Estimated by a model fitted to DFT

- Fm-3m Al(110) on Pnma CaTiO3(001): surrogate r2SCAN+rVV10 (remark: this method failed a lab check: work of separation) work of separation 1.52 J m⁻²